Calculated results with some random noise added

Formula; Case; Functional; Result
rutile GeO2; Ge-site Si adjacent to Ge-site As (Si_{Ge}–As_{Ge}); approximate HSE06; binding energy (positive if they attract) (As_Ge(+1) + Si_Ge(0) → As_Ge–Si_Ge(+1)) 0.07 eV
cubic In2O3; In-site Ti adjacent to O-site C (Ti_{In}–C_{O}); approximate HSE06; binding energy (positive if they attract) (C_O(+2) + Ti_In(+1) + 2 e⁻ → C_O–Ti_In(+1)) 0.94 eV